According to ML-r²SCAN+U shifted to the HSE06 gap, triclinic Co6Sr12O23 (#2) has an estimated onset above band gap of 0.10 eV.

At the ML-r²SCAN+U+rVV10 shifted to the HSE06 gap level, Li3Ag3MnBr8 (R-3m) shows an estimated onset above band gap of 0.77 eV.

At the ML-r²SCAN shifted to the HSE06 gap level, orthorhombic Ti2Zn2K2O7 (#72) shows an estimated onset above band gap of 0.20 eV.

According to ML-r²SCAN shifted to the HSE06 gap, triclinic Sb6SrO20P4 (#2) has an estimated onset above band gap of 0.10 eV.

At the ML-r²SCAN+rVV10 shifted to the HSE06 gap level, Tl2OsI6 (I4/mmm) shows an estimated onset above band gap of 0.29 eV.

According to ML-r²SCAN shifted to the HSE06 gap, monoclinic CuBi2O4 (#12) has an estimated onset above band gap of 0.21 eV.

At the ML-r²SCAN+rVV10 shifted to the HSE06 gap level, triclinic C22H30Cl4N8Pt (#2) shows an estimated onset above band gap of 0.10 eV.

According to ML-r²SCAN shifted to the HSE06 gap, cubic VGaO4 (#220) has an estimated onset above band gap of 0.11 eV.

At the ML-r²SCAN+rVV10 shifted to the HSE06 gap level, Rb2HgSe2 (C2/m) shows an estimated onset above band gap of 0.41 eV.

At the ML-r²SCAN shifted to the HSE06 gap level, monoclinic Zr3NaBaB36H39 (#9) shows an estimated onset above band gap of 0.03 eV.

According to ML-r²SCAN+rVV10 shifted to the HSE06 gap, monoclinic PbBa3Fr4Br3Cl9 (#6) has an estimated onset above band gap of 0.13 eV.

At the ML-r²SCAN shifted to the HSE06 gap level, rhombohedral PtRuZn2F12 (#148) shows an estimated onset above band gap of 0.06 eV.

According to ML-r²SCAN+U shifted to the HSE06 gap, cubic CoCs6F8 (#225) has an estimated onset above band gap of 2.05 eV.

According to ML-r²SCAN shifted to the HSE06 gap, orthorhombic Ta3LiO8 (#63) has an estimated onset above band gap of 0.35 eV.

At the ML-r²SCAN shifted to the HSE06 gap level, Hg2O5 (P-1) shows an estimated onset above band gap of 0.27 eV.

At the ML-r²SCAN shifted to the HSE06 gap level, rhombohedral Zr7Zn2O16 (#148) shows an estimated onset above band gap of 0.14 eV.

At the ML-r²SCAN shifted to the HSE06 gap level, monoclinic B2Li2NpO4 (#12) shows an estimated onset above band gap of 0.16 eV.

According to ML-r²SCAN+rVV10 shifted to the HSE06 gap, tetragonal BeRb3Br5 (#140) has an estimated onset above band gap of 0.14 eV.

At the ML-r²SCAN+rVV10 shifted to the HSE06 gap level, monoclinic Ba2SbO2SBr (#11) shows an estimated onset above band gap of 0.23 eV.

According to ML-r²SCAN+rVV10 shifted to the HSE06 gap, orthorhombic MgBa2SbAs (#36) has an estimated onset above band gap of 0.26 eV.

At the ML-r²SCAN shifted to the HSE06 gap level, tetragonal VZnMo2O6 (#87) shows an estimated onset above band gap of 0.12 eV.

At the ML-r²SCAN+rVV10 shifted to the HSE06 gap level, monoclinic ZrCeLiK3Br14 (#15) shows an estimated onset above band gap of 0.13 eV.

According to ML-r²SCAN shifted to the HSE06 gap, monoclinic InK3F6 (#14) has an estimated onset above band gap of 0.29 eV.

At the ML-r²SCAN shifted to the HSE06 gap level, K4LaAs4P4 (Pmn21) shows an estimated onset above band gap of 0.17 eV.

According to ML-r²SCAN+rVV10 shifted to the HSE06 gap, Fe8Se7SO8 (P63mc) has an estimated onset above band gap of 0.16 eV.

According to ML-r²SCAN+rVV10 shifted to the HSE06 gap, orthorhombic Bi2GaNaRb2 (#72) has an estimated onset above band gap of 0.17 eV.

At the ML-r²SCAN shifted to the HSE06 gap level, tetragonal Bi2NdO4At (#123) (remark: 4f levels left out) shows an estimated onset above band gap of 0.47 eV.

At the ML-r²SCAN+U+rVV10 shifted to the HSE06 gap level, orthorhombic InCsH2F6 (#29) shows an estimated onset above band gap of 0.31 eV.

According to ML-r²SCAN shifted to the HSE06 gap, monoclinic Cr2AlLi3S6 (#4) has an estimated onset above band gap of 0.17 eV.

According to ML-r²SCAN shifted to the HSE06 gap, monoclinic ZrO5P (#15) has an estimated onset above band gap of 0.07 eV.

At the ML-r²SCAN shifted to the HSE06 gap+SOC level, tetragonal Mg38PbO39 (#87) shows an estimated onset above band gap of 0.50 eV.

According to ML-r²SCAN+rVV10 shifted to the HSE06 gap, orthorhombic CeOTe7Cl5 (#54) has an estimated onset above band gap of 0.21 eV.